| Compound | Space group | Method | DOS effective mass m*<sub>DOS</sub> (holes) [m0] |
|---|---|---|---|
| La<sub>3</sub>Fe<sub>2</sub>CrO<sub>9</sub> | P-3m1 | ML-r²SCAN+U | 6.1 |
| Sc2H2SeS | P-3m1 | ML-r2SCAN | 0.387 |
| CsRb<sub>3</sub>Sn<sub>4</sub>Sb<sub>4</sub>Te<sub>9</sub>S<sub>3</sub> | P1 | ML-r²SCAN+rVV10 | 1.28 |
| ScAu<sub>3</sub>S<sub>6</sub> | C2 | ML-r2SCAN | 2.01 |
| hexagonal Be<sub>3</sub>N<sub>2</sub> | - | ML-r2SCAN | 2.08 |
| SrCr(CO<sub>3</sub>)<sub>2</sub> | P-1 | ML-r2SCAN | 14.8 |
| Na<sub>10</sub>NbAg<sub>5</sub>Pb<sub>2</sub>O<sub>18</sub> | C2/c | ML-r²SCAN+U | 7.5 |
| ScZn4AgTe2Se4 | Cm | ML-r2SCAN | 1.52 |
| Hg<sub>5</sub>PaN<sub>5</sub> | C2/m | ML-r2SCAN | 1.94 |
| BaCaTl<sub>2</sub>ZnPI<sub>5</sub> | P1 | ML-r²SCAN+rVV10 | 1.87 |
| CsThF<sub>5</sub> | I4/mmm | ML-r2SCAN | 11.6 |
| Mn(SeO<sub>4</sub>)F | P2<sub>1</sub>/m | ML-r²SCAN+U | 4.9 |
| Rb<sub>2</sub>SiCl<sub>2</sub>F<sub>4</sub> | I4/mmm | ML-r²SCAN+rVV10 | 10.1 |
| TlSe<sub>2</sub>O<sub>6</sub> | R3 | ML-r²SCAN+rVV10 | 9.3 |
| ClI | P-1 | ML-r²SCAN+rVV10 | 3.15 |
| K8Cr4UO18(PO3)2 | P-1 | ML-r2SCAN | 17.1 |
| C<sub>16</sub>H<sub>16</sub>NaN<sub>2</sub>O<sub>10</sub> | P-1 | ML-r²SCAN+rVV10 | 9.8 |
| Mn2RuF8 | C2/m | ML-r2SCAN | 9.8 |
| C<sub>4</sub>H<sub>8</sub>Cl<sub>3</sub>MgN | Cmc2<sub>1</sub> | ML-r²SCAN+rVV10 | 7.8 |
| C<sub>15</sub>H<sub>9</sub>I<sub>3</sub>N<sub>2</sub>O<sub>4</sub>S | P-1 | ML-r²SCAN+rVV10 | 5.9 |
| AgTcO2F4 | R-3 | ML-r²SCAN+rVV10 | 19.9 |
| Cu<sub>6</sub>IrO<sub>8</sub>Br | Fm-3m | ML-r2SCAN | 5.2 |
| NaNbO<sub>3</sub> | P3 | ML-r2SCAN | 12.9 |
| Ac<sub>2</sub>FeScO<sub>6</sub> | C2/m | ML-r²SCAN+U | 3.77 |
| NaLaWBr4(SeBr4) | I-4 | ML-r2SCAN | 5.6 |
| Li2RuH2Cl8 | C2/m | ML-r2SCAN | 6.4 |
| GdLuZr<sub>6</sub>Co<sub>2</sub>Te<sub>2</sub>O<sub>13</sub> | C2/m | ML-r2SCAN | 2.57 |
| ordered Rb<sub>2.5</sub>Li<sub>0.5</sub>As | P6<sub>3</sub>/mmc | ML-r²SCAN+rVV10 | 6.9 |
| LiY4Ta9Cr2O26 | I-4m2 | ML-r2SCAN | 5.5 |
| Tb2TiTcO7 | Fd-3m | ML-r2SCAN | 3.30 |
| Sr3ScTa3N8 | R-3m | ML-r2SCAN | 0.97 |
| ZnSr<sub>2</sub>GaO<sub>4</sub>F | I4/mcm | ML-r2SCAN | 2.90 |